# Predictions of a model fitted to DFT for possibly hypothetical materials (not simulated directly)

[ML-r²SCAN] Ca2Pt2Ga3Ge [#8]: Debye temperature = 276 K
[ML-r2SCAN+rVV10] Ba2La9Bi2Te11 [P63/mmc]: Debye temperature = 198 K
[ML-r²SCAN] TiNi4Ga3 [P4/mmm]: Debye temperature = 387 K
[ML-r²SCAN] Y12Mg5Ag5Pd2 [#36]: Debye temperature = 220 K
[ML-r²SCAN] Zr5V4Al [#123]: Debye temperature = 339 K
[ML-r²SCAN] Pd2CuSi4 [#166]: Debye temperature = 332 K
[ML-r²SCAN] Y9Th9Ga3Ge3N4 [#12]: Debye temperature = 272 K
[ML-r2SCAN+rVV10] Th2InSb [#63]: Debye temperature = 199 K
[ML-r²SCAN] GeCuP6 [#123]: Debye temperature = 439 K
[ML-r²SCAN] Sc7Ga4Si6Pt9 [#25]: Debye temperature = 369 K
[ML-r2SCAN+rVV10] C6H6N2O8Ho [#7]: Debye temperature = 380 K
[ML-r²SCAN] Rb8In11 [R-3c]: Debye temperature = 130 K